Rough figures, taken from calculations and perturbed at random

Crystal & Space group & System & Method & Remark & Result \\
\hline
corundum (alumina) & - & Cl$_{\mathrm{O}}$-Hf$_{\mathrm{Al}}$ pair & approximate hybrid DFT (HSE06) & - & binding energy E$_b$ (positive means attraction) for Cl$_{\mathrm{O}}$[1+] + Hf$_{\mathrm{Al}}$[1+] -> (Cl$_{\mathrm{O}}$-Hf$_{\mathrm{Al}}$)[2+] -0.32 eV \\
polar orthorhombic hafnium oxide & - & diffusion of the Ta$_{\mathrm{Hf}}$-V$_{\mathrm{Hf}}$ complex, q = -3 & approximate hybrid DFT (HSE06) & - & migration energy (E$_m$) parallel to [0 0 1] 2.28 eV \\
4H-silicon carbide & P6$_3$mc & Ti$_{\mathrm{Si}}$-V$_{\mathrm{Si}}$ pair & approximate hybrid DFT (HSE06) & Ti_Si–v_Si can rearrange into a lower defect; v_Si can rearrange into a lower defect & binding energy E$_b$ (positive means attraction) for Ti$_{\mathrm{Si}}$[0] + V$_{\mathrm{Si}}$[3-] -> (Ti$_{\mathrm{Si}}$-V$_{\mathrm{Si}}$)[3-] 0.57 eV \\